Every entry in this file is a machine-learned estimate of what the listed functional would return, not a calculated or measured result. Some random noise has been added.

The table lists the ML-HSE06 total binding energy (neutral cluster relative to all its separate neutral parts, positive if bound) for a complex of one vacancy and one Bi and three As on adjoining lattice sites in germanium as 6.32 eV.
Estimated neutral binding energy (referenced to the two isolated neutral defects, positive if pairing is favoured) for an adsorbed Zn atom next to a single Ti adatom in monolayer MoTe2 (ML-HSE06): 1.1 eV.
For the first-neighbour pair formed by one W atom in an interstitial position and Ge at a site normally held by Zr in ZrO2 (P21/c), we find the ML-HSE06 neutral-state binding energy to be 2.9 eV.
ML-HSE06 | the Na_i defect directly beside the Ti_Ge substitutional defect in germanium | binding energy (neutral pair relative to its separate neutral parts, positive if bound) | 1.11 eV
For rutile-type TiO2(110) covered first with 5.2e14 atoms/cm² of N and then with Sb(0001) (remark: this method failed a lab check: a work of adhesion's change between two substrates), the ML-r2SCAN+rVV10 relaxed work of separation (cost per unit area of detaching the film, with the impurity on the more favourable face) is 0.4 J/m².
The ML-HSE06 data give the pairwise binding energy for the 1NN complex of a single Bi atom replacing Ga with interstitial Na in InGaAs2 (P-4m2) (remark: all defects neutral) as 0.3 eV.
ML-r2SCAN predicts the interfacial dopant segregation energy for the Al-on-Si substitution at the interface between Zr3Ga2 and Si(001) (remark: an idealized interface) to be about -0.9 eV.
With exchange and correlation described by ML-r2SCAN, the segregation energy (energy change on moving the dopant from inside the semiconductor to its most stable interface site) for Ta at an interstitial site sitting between the Pt film and the Ge(111) surface (remark: an idealized interface) is about -3.3 eV.
Next is the B-on-Si substitution at the junction of ZrIr3 and SiGe(001) (remark: an idealized interface), where ML-r2SCAN puts the interface segregation energy (referenced to the dopant inside the semiconductor, negative if the best interface site attracts it) at -1.2 eV.
Here the bulk-to-interface transfer energy (dopant energy at the best interface site minus that in the semiconductor) for an interface between CoSi2 and Si(110) containing Mn at an interstitial site (remark: an idealized interface) is given by ML-r2SCAN as -2.83 eV.
Modelling the Al interstitial in the first coordination shell of substitutional Sn in silicon with ML-HSE06, one finds that the binding energy (drop in energy from two distant neutral defects to one neutral pair) is 0.3 eV.
